Machine-learning estimates, not calculations

- zinc-blende Si₀.₅Ge₀.₅, Cᵢ-Liᵢ complex, atomically ordered alloy: ML-predicted HSE (remark: shallow levels aren't counted) trap level Et − Ev (0/−1) 0.59 eV
- AlAs (space group F-43m), S migration by the interstitial mechanism, zinc-blende, charge -2: ML-predicted r²SCAN migration barrier 1.35 eV
- ordered Hf₀.₅Zr₀.₅O₂ (space group #7), Na_Hf-W_Zr complex, atomically ordered alloy: surrogate HSE pairing energy (Na_Hf[−3] + W_Zr[0] -> (Na_Hf-W_Zr)[−3], positive if bound) 0.18 eV
- ZnO (zinc(II) oxide), C_Zn-In_Zn complex: ML-estimated HSE pairing energy (neutral pair from neutral constituents, positive if bound) 0.49 eV
- C (space group Fd-3m), vacancy of C next to interstitial Mn: estimated HSE pairing energy (neutral pair from neutral constituents, positive if bound) 9.32 eV
- 4H-silicon carbide, B_C-Clᵢ complex: ML-estimated HSE (remark: shallow levels aren't counted) trap depth Ec − Et (0/−2) 0.02 eV
- ZrSiO₄ (zirconium orthosilicate) (space group #141), interstitial silver diffusion, zircon-type, neutral: ML-HSE migration barrier 0.07 eV
- beta-gallium(III) oxide, P_Ga-Naᵢ complex: ML-predicted HSE pairing energy (P_Ga[0] + Naᵢ[+1] -> (P_Ga-Naᵢ)[+1], positive if bound) 0.38 eV
- rhombohedral LaAlO3 (space group R-3c), Lu on La's site next to W on Al's site: ML-predicted HSE (remark: shallow levels aren't counted) trap level Et − Ev (+2/+1) 3.45 eV
- MoS2 (space group P63/mmc), Ta migration by the interstitial mechanism, bulk 2H, charge +3: ML-estimated r²SCAN migration barrier 1.48 eV
- cubic boron arsenide (space group #216), Ca_B-F_As complex: ML-predicted HSE pairing energy (Ca_B[−1] + F_As[0] -> (Ca_B-F_As)[−1], positive if bound) 2.49 eV
- Cu2O (space group Pn-3m), As on Cu's site next to a vacancy of O: ML-estimated HSE (remark: shallow levels aren't counted) trap level Et − Ev (+1/0) 1.07 eV
- Al₂O₃ (aluminum oxide) (space group #12), interstitial sulfur diffusion, θ-phase, +2 charge state: ML-predicted r²SCAN migration barrier 0.73 eV
- ZrO₂ (zirconium dioxide) (space group #137), interstitial silicon diffusion, tetragonal, neutral: ML-predicted r²SCAN migration barrier 1.33 eV
- rutile stannic oxide, Mg_Sn-Zn_Sn complex: ML-HSE pairing energy (Mg_Sn[−1] + Zn_Sn[0] -> (Mg_Sn-Zn_Sn)[−1], positive if bound) 1.4 eV
- AlN (aluminum nitride), tin-on-aluminum substitution paired with the vanadium interstitial: estimated HSE pairing energy (neutral pair from neutral constituents, positive if bound) 1.64 eV
- Y₂O₃ (yttria) (space group #206), interstitial gold diffusion, bixbyite, +3 charge state: ML-r²SCAN migration barrier 1.4 eV
- Si (silicon), diffusion of silicon-site gallium via silicon vacancies, +1 charge state: ML-r²SCAN migration barrier 1.4 eV
- Si₃N₄ (silicon nitride) (space group #176), interstitial carbon diffusion, β-phase, -2 charge state: estimated r²SCAN migration barrier 0.97 eV
- MgO (magnesia), Br_O-Niᵢ complex: ML-estimated HSE pairing energy (neutral pair from neutral constituents, positive if bound) 0.56 eV
- GaSb (gallium antimonide), K_Ga-Fᵢ complex: surrogate HSE (remark: shallow levels aren't counted) trap level Et − Ev (−1/−3) 0.6 eV
- zinc-blende InP (space group F-43m), Ga on In's site next to O on P's site: ML-HSE pairing energy (Ga_In[0] + O_P[0] + e⁻ -> (Ga_In-O_P)[−1], positive if bound) 0.17 eV
- ZnSe (zinc(II) selenide), interstitial zirconium diffusion, +1 charge state: ML-HSE migration barrier 1.34 eV
- InGaZnO₄ (IGZO) (space group #10), As_In-Coᵢ complex, atomically ordered alloy: ML-estimated HSE pairing energy (As_In[+1] + Coᵢ[+1] -> (As_In-Coᵢ)[+2], positive if bound) 0.18 eV